Machine-learning estimates, not calculations

With ML-estimated HSE06, we obtain for one Sc atom in place of a host Zr atom with a vacancy on the Zr sublattice as its nearest neighbour in monoclinic ZrO2 (P21/c) an association energy for Sc_Zr(-1) + v_Zr(0) → Sc_Zr–v_Zr(-1) of 0.22 eV.

With surrogate HSE06, we obtain for Ge on Ga's site next to interstitial Cr in wurtzite GaN a stabilization energy of the pair in Ge_Ga(+1) + Cr_i(+2) → Ge_Ga–Cr_i(+3) of -1.03 eV.

Calculations on a complex of C replacing a B atom and Ni replacing a B atom in h-BN with ML-HSE06 yield a stabilization energy of the pair in C_B(0) + Ni_B(-2) → C_B–Ni_B(-2) of 1.48 eV.

Calculations on silver replacing a silicon atom next to a manganese atom at an interstitial site in Si-I with estimated HSE06 yield a binding energy of the neutral pair of 2.03 eV.

With surrogate HSE06, we obtain for an interstitial Cr atom and a single Ge atom replacing In on neighbouring sites in c-In2O3 a binding energy of the complex formed via Ge_In(+1) + Cr_i(+3) → Ge_In–Cr_i(+4) of -0.71 eV.

Calculations on Mn on the Hf sublattice next to the N_O substitutional defect in polar orthorhombic HfO2 with estimated HSE06 yield a binding energy of the pair in charge state -3 of -0.41 eV.

With ML-HSE06, we obtain for the nearest-neighbour pair of the N_F substitutional defect and the Sr-on-Ca substitution in α-CaF2 a binding energy (positive if they attract) (between neutral defects) of 0.26 eV.

Calculations on the Nb_Ga substitutional defect in the first coordination shell of S on the O sublattice in β-Ga2O3 with ML-predicted HSE06 yield a complex binding energy, Nb_Ga(0) + S_O(0) → Nb_Ga–S_O(0) of -0.06 eV.

Calculations on Sn at a site normally held by Ge paired with Zn substituting for Ge at nearest-neighbour distance in germanium with ML-estimated HSE06 yield a fixed-charge binding energy (q = -2) of -0.08 eV.

With surrogate HSE06, we obtain for the first-neighbour pair formed by Ca occupying one Ga site and Re on the Ga sublattice in zinc-blende GaAs a binding energy (positive if they attract) (Ca_Ga(-1) + Re_Ga(+1) → Ca_Ga–Re_Ga(0)) of 0.41 eV.

With ML-predicted HSE06, we obtain for a complex of carbon in place of one oxygen atom and an O_i interstitial in bixbyite Y2O3 a pair binding energy (C_O(-2) + O_i(-2) → C_O–O_i(-4)) of -1.09 eV.

Calculations on Cl on C's site next to N on Si's site in 4H-SiC with ML-predicted HSE06 yield a binding energy (positive if they attract) (Cl_C(+1) + N_Si(0) → Cl_C–N_Si(+1)) of 3.54 eV.

Calculations on a Cl_i interstitial beside a missing Zn atom in wurtzite ZnO (P63mc) with surrogate HSE06 yield a binding energy with the Fermi level at the valence band's top of 1.67 eV.

Calculations on Si on C's site next to interstitial K in diamond with surrogate HSE06 yield a binding energy (positive if they attract) (between neutral defects) of -0.19 eV.

With estimated HSE06, we obtain for an extra, interstitial oxygen atom beside a Si_Se substitution in zinc-blende ZnSe a defect-pair binding energy for Si_Se(-2) + O_i(0) → Si_Se–O_i(-2) of 0.41 eV.

Calculations on the Sr_Ti-Na_i complex in anatase TiO2 (I41/amd) with ML-HSE06 yield a binding energy (positive if they attract) (Fermi level at the conduction band's bottom) of 0.25 eV.

Calculations on the Zn_Ge substitutional defect with substitutional Au on the Ge site as its nearest neighbour in SiGe, ordered as zinc blende (the real alloy is random) with surrogate HSE06 yield a neutral complex dissociation energy of 0.85 eV.

With estimated HSE06, we obtain for Be at an Al site next to the Al vacancy in α-Al2O3 (R-3c) a pair binding energy (Be_Al(+1) + v_Al(+1) → Be_Al–v_Al(+2)) of 0.93 eV.

With estimated HSE06, we obtain for Cd on the Si site next to a Cu_i interstitial in α-quartz SiO2 an equilibrium binding energy at mid-gap of 2.82 eV.

Calculations on substitutional Na on the Zr site next to Mg occupying one Hf site in Hf0.5Zr0.5O2 in hafnia's polar orthorhombic form, with Hf and Zr in alternate (001) planes with estimated HSE06 yield a neutral-state association energy of 1.47 eV.

Calculations on the Sr-on-Al substitution immediately neighbouring a single Mn atom replacing Al in wurtzite AlN with estimated HSE06 yield a defect-pair binding energy for Mn_Al(0) + Sr_Al(-1) → Mn_Al–Sr_Al(-1) of 0.43 eV.

Calculations on As replacing a Cd atom paired with a Cu atom at an interstitial site in zinc-blende CdTe with surrogate HSE06 yield a stabilization energy of the pair in As_Cd(-1) + Cu_i(+1) → As_Cd–Cu_i(0) of 0.72 eV.

With ML-predicted HSE06, we obtain for a Ni_i interstitial beside carbon in place of one oxygen atom in Si2N2O (Cmc21) a complex binding energy, C_O(0) + Ni_i(+1) → C_O–Ni_i(+1) of 1.24 eV.

With ML-predicted HSE06, we obtain for arsenic replacing a germanium atom next to selenium replacing an oxygen atom in rutile GeO2 an equilibrium binding energy at mid-gap of 0.21 eV.